rhombohedral BaIn₂Sb₂ [R3̄m, No. 166]
functional: ML-r²SCAN+rVV10
plasma energy: 0.60 eV

La3Co4Zn4 [C2/m]
functional: ML-DFT-r2SCAN
plasma energy: 2.03 eV

monoclinic ScW₂C₃ [C2/m, No. 12]
functional: ML-DFT-r2SCAN
plasma energy: 3.93 eV

tetragonal ordered Hf₀.₅Ti₁.₅Rh [P4mm, No. 99]
functional: ML-DFT-r2SCAN
plasma energy: 3.57 eV

tetragonal SrMgCu₃ [P4₂/mmc, No. 131]
functional: ML-DFT-r2SCAN
plasma energy: 5.39 eV

hexagonal LaHf₈Zr₈MnGa₄ [P6₃/mmc, No. 194]
functional: ML-DFT-r2SCAN
plasma energy: 2.21 eV

orthorhombic ScNiGe [Pnma, No. 62]
functional: ML-DFT-r2SCAN
plasma energy: 3.53 eV

hexagonal Sr₂YbZn₅Pt₃ [P6₃mc, No. 186]
functional: ML-DFT-r2SCAN
plasma energy: 3.14 eV

monoclinic WMn₃B₄ [Pm, No. 6]
functional: ML-DFT-r2SCAN
plasma energy: 3.04 eV

Ta2NbFe8Ga [P3m1]
functional: ML-DFT-r2SCAN
plasma energy: 2.27 eV

cubic Cs₃Mn₄F₁₂ [Im3̄, No. 204]
functional: ML-DFT-r2SCAN
plasma energy: 1.24 eV

tetragonal TiPtFe₂ [P4/mmm, No. 123]
functional: ML-DFT-r2SCAN
plasma energy: 4.78 eV